Estimates, from a fitted model

Columns: ML-estimated bulk modulus [GPa]; ML-estimated atomic volume [Å^3]; ML-estimated enthalpy of formation [eV/atom]
Hf0.15Ta0.85C0.994 | 330, 11.14, -0.79
Al2 C1 O3 (space group P4132, #213) | 160, 10.76, -2.48
P2 Pt3 S8 | 19, 22.7, -0.38
Cl7 Cs3 Cu1 Eu1 | 19, 31.9, -2.12
Na2 O4 Re1 | 40, 13.26, -1.94
HoRu2B2 | 180, 13.64, -0.57
Na0.54Sr0.46Zn0.21Ti0.79Se2O6 | 49, 14.27, -1.87
SrPt0.3Pd5.7 (space group Fddd, #70) | 130, 17.42, -0.27
Hg0.8Na0.2O | 54, 15.58, -0.64
Cl6 K3 V1 | 17, 27.7, -2.00
Ir2P3 | 230, 14.93, -0.75
Nd1 Te4 | 41, 31.9, -0.90
MnCl | 26, 21.0, -1.04
GdGeF7 | 47, 13.86, -3.43
Fe4 Se12 Sr1 | 48, 21.7, -0.53
Cd3 H6 Nd2 O17 S4 | 55, 12.01, -1.74
Ca2 O4 V1 (space group I4/mmm, #139) | 150, 11.87, -3.08
Cs1 O12 Si2 V3 | 52, 14.22, -2.61
B6 N1 (space group R-3m, #166) | 220, 7.06, -0.39
Fe0.15Co0.85As2O6 | 150, 10.12, -1.48
scandium orthotantalate (ScTaO4) | 200, 11.54, -3.52
Bi2 Mn1 Tb6 | 57, 28.4, -0.58
Tm0.9Gd0.1Bi | 62, 30.1, -0.97